Machine-learning estimates, not calculations

P4/mmm FePt(101) on R-3m CuRhO2(11-20)
functional: ML-predicted r²SCAN+rVV10
remark: this method failed a lab check: work of separation
work of separation: 2.4 J m⁻²

Pnma PdGe(011) on Cmcm Pd3S(001)
functional: ML-predicted r²SCAN+rVV10
work of separation: 2.7 J m⁻²

YPt₂(110)/Pd₄Se(001)
functional: ML-predicted r²SCAN+rVV10
work of separation: 3.5 J m⁻²

Hf(10-11)/Al₄C₃(0001)
functional: ML-predicted r²SCAN+rVV10
remark: this method failed a lab check: work of separation
work of separation: 2.7 J m⁻²

Pt(111) on Mo2B(101) (CuAl2 structure)
functional: ML-predicted r²SCAN+rVV10
remark: this method has passed no lab check, and failed one on pairs that react
work of separation: 4.9 J m⁻²

CuSe₂(001)/CaSb₂O₆(11-20)
functional: ML-predicted r²SCAN+rVV10
remark: this method failed a lab check: work of separation
work of separation: 0.7 J m⁻²

TaP(001)/BaZrN₂(001)
functional: ML-predicted r²SCAN+rVV10
remark: this method failed a lab check: work of separation
work of separation: 1.7 J m⁻²

film of Li(110) on Ru-terminated caesium chloride-structured RuSi(111)
functional: ML-predicted r²SCAN+rVV10
remark: this method has passed no lab check, and failed one on pairs that react
work of separation: 2.5 J m⁻²

ZrW₂(110)/TiAl(110)
functional: ML-predicted r²SCAN+rVV10
work of separation: 4 J m⁻²

V₃B₂(100)/YGe₃(001)
functional: ML-predicted r²SCAN+rVV10
work of separation: 3.2 J m⁻²

Ru(0001) on TaSi2(11−21) (C40 structure)
functional: ML-predicted r²SCAN+rVV10
remark: this method has passed no lab check, and failed one on pairs that react
work of separation: 5.2 J m⁻²

Ag₃PS₄(100)/InSb(110)
functional: ML-predicted r²SCAN+rVV10
work of separation: 0.6 J m⁻²